Approximate values from a learned model for possibly hypothetical materials (not simulated directly)

When a LaPdAl4(010) slab in Cmcm is calculated with ML-r2SCAN, the surface energy per unit area is 1.24 J m⁻².
When V_Ga migration in ordered GaAs0.5P0.5 in P-4m2 (ion charge: 3, path: the easiest) is calculated with ML-HSE06 on a learned potential's paths, the migration energy is 1.89 eV.
We ran ML-r2SCAN on a Cu3SbS4(100) slab in P-43m and found that its surface energy per unit area is 0.34 J m⁻².
When C on the P site in platinum diphosphide in Pa-3 is calculated with ML-HSE06 (remark: further charges may be stable), the transition level ε(-1/0) measured from the VBM is 0.02 eV.
We ran ML-r2SCAN on a CsAg3Li12Si4O16(001) slab in I4/m and found that its VBM depth below vacuum is 4.22 eV.
When Cu(BrO3)2 in Cmc21 is calculated with ML-r2SCAN+U+rVV10, the bulk modulus B0 is 31.0 GPa.
When Ti2Mn3Co2O12 in P1 is calculated with ML-r2SCAN+U (remark: without LO-TO splitting), the highest-frequency Γ mode without LO–TO splitting is 751 cm⁻¹.
We ran ML-r2SCAN+rVV10 with HSE06 band edges on a Rh(111) (Fm-3m) contact to SnSe(100) (Pnma) (remark: this method failed a lab check) and found that its n-type Schottky barrier is 0.19 eV.
We ran ML-r2SCAN on the a-SiO2/a-HfO2 heterostructure with a ternary oxide interlayer of 50 cation% Ce and 50 cation% P (remark: a learned potential made the glass; this method failed a lab check; the HfO2 is largely crystalline) and found that its gate threshold voltage shift is -0.584 V.
We ran ML-r2SCAN+rVV10 on a neutral S vacancy in BaTb2S4 in Pnma (S-rich) and found that its formation enthalpy is 4.77 eV.
We ran ML-HSE06 on Tl2Te3 in Cc and found that its predicted E_gap is 0.80 eV.
We ran an ML model of the study of a defect (r2SCAN, against HSE06's band edges) on a Se antisite on the S site in ordered PbSe0.875S0.125 in F-43m (remark: further charges may be stable) and found that its formation energy of the defect with the Fermi level at mid-gap, under growth conditions that favour it is -0.12 eV.